Estimates, from a fitted model

# ML-estimated bulk modulus [GPa]; ML-estimated thermal conductivity κ [W/(m K)]; ML-estimated average volume per atom [Å³]; ML-estimated Debye temperature [K]
TiGe4 is 107 28 16.93 409
Mg2Zn2AgAs3F8 is 54 1.5 15.70 313
η-Co3W3N is 365 3.5 11.87 413
NaBiCr4O8 is 156 2.7 11.06 467
Na9Al4TlF22 is 42.3 1.7 12.61 380
F-43m Mg0.8Fe0.2Te is 37.0 2.2 31.3 195
ScP2 is 97 11 16.97 522
La2Ir2O7 is 179 3.2 12.71 391